Estimated by a model fitted to DFT

ML-HSE run on zinc-blende ZnS [F-43m], In_Zn-Mn_i (remark: shallow levels aren't counted) finished: transition level above valence band (+1/0) = 2.7 eV
estimated HSE run on Si, Sb_Si-Na_i (remark: shallow levels aren't counted) finished: transition level above valence band (+2/0) = 0.98 eV
ML-predicted HSE run on AlN, Mn_Al-K_i (remark: shallow levels aren't counted) finished: transition level above valence band (0/-1) = 5.56 eV
ML-predicted HSE run on fluorite CaF2, N_F-S_F (remark: shallow levels aren't counted) finished: transition level above valence band (0/-1) = 4.97 eV
ML-HSE run on anatase TiO2, C_Ti-Sc_Ti (remark: shallow levels aren't counted) finished: transition level above valence band (0/-1) = 1.13 eV
surrogate HSE run on rutile GeO2 [P42/mnm], Sr_Ge-H_i (remark: shallow levels aren't counted) finished: transition level above valence band (+2/+1) = 0.08 eV
ML-predicted HSE run on ZnTe, Ti_Zn-Mn_i (remark: shallow levels aren't counted) finished: transition level above valence band (0/-1) = 2.15 eV
ML-predicted HSE run on 4H-SiC, Va_C-Cl_i (remark: shallow levels aren't counted) finished: transition level above valence band (+3/+2) = 0.55 eV
estimated HSE run on GaN, Sc_Ga-Ta_Ga (remark: shallow levels aren't counted) finished: transition level above valence band (+1/0) = 2.97 eV
ML-estimated HSE run on beta-Si3N4, C_N-Y_Si (remark: shallow levels aren't counted) finished: transition level above valence band (-1/-2) = 3.13 eV
ML-HSE run on baddeleyite-type HfO2, Cd_Hf-Cu_Hf (remark: shallow levels aren't counted) finished: transition level above valence band (+1/0) = 0.48 eV
surrogate HSE run on bixbyite In2O3 [Ia-3], Be on In's site next to Ge on In's site (remark: shallow levels aren't counted) finished: transition level above valence band (+1/0) = 0.96 eV
ML-predicted HSE run on CuAu-I ordered InGaAs2, Sc_In-Va_Ga, an ordered alloy (remark: shallow levels aren't counted) finished: transition level above valence band (-1/-2) = 0.33 eV
ML-HSE run on β-Ga2O3 [C2/m], Y on Ga's site next to a vacancy of Ga (remark: shallow levels aren't counted) finished: transition level above valence band (0/-1) = 1.57 eV
ML-HSE run on AlAs, F_As-Sr_Al (remark: shallow levels aren't counted) finished: transition level above valence band (0/-1) = 1.31 eV
ML-estimated HSE run on cubic BN, Ba_B-Si_N (remark: shallow levels aren't counted) finished: transition level above valence band (-1/-2) = 3.91 eV
ML-predicted HSE run on HfZrO4 [Pc], Al on Zr's site next to Mn on Hf's site, an ordered alloy (remark: shallow levels aren't counted) finished: transition level above valence band (-3/-4) = 4.9 eV
surrogate HSE run on InGaZnO4 [P2/m], Al_In-Cd_In, an ordered alloy (remark: shallow levels aren't counted) finished: transition level above valence band (0/-1) = 0.7 eV
ML-estimated HSE run on sapphire (Al2O3), C_O-O_Al (remark: shallow levels aren't counted) finished: transition level above valence band (0/-1) = 4.25 eV
ML-HSE run on molybdenite (MoS2) [P63/mmc], F_S-Cr_i (remark: shallow levels aren't counted) finished: transition level above valence band (+2/+1) = 0.09 eV
estimated HSE run on baddeleyite (ZrO2), Ag_Zr-Mg_Zr (remark: shallow levels aren't counted) finished: transition level above valence band (-4/-5) = 2.49 eV
estimated HSE run on Ge, Cl_Ge-Ga_Ge (remark: shallow levels aren't counted) finished: transition level above valence band (+1/0) = 0.49 eV
ML-predicted HSE run on C-type Y2O3, Ge_Y-Cu_i (remark: shallow levels aren't counted) finished: transition level above valence band (-1/-2) = 4.77 eV
ML-predicted HSE run on wurtzite BeO [P63mc], As_O-Na_i (remark: shallow levels aren't counted) finished: transition level above valence band (+3/+2) = 0.88 eV
ML-HSE run on hafnon (HfSiO4), Sc_Si-Sn_Hf (remark: shallow levels aren't counted) finished: transition level above valence band (0/-1) = 0.86 eV
ML-predicted HSE run on cassiterite (SnO2), N_O-N_O (remark: shallow levels aren't counted) finished: transition level above valence band (0/-1) = 2.6 eV
ML-estimated HSE run on zircon (ZrSiO4), In_Zr-Co_i (remark: shallow levels aren't counted) finished: transition level above valence band (+1/0) = 3.38 eV
estimated HSE run on Cu2O [Pn-3m], Si_Cu-Si_Cu (remark: shallow levels aren't counted) finished: transition level above valence band (+1/0) = 0.99 eV
ML-estimated HSE run on rhombohedral LaAlO3, Sn_La-Na_i (remark: shallow levels aren't counted) finished: transition level above valence band (+2/0) = 3.69 eV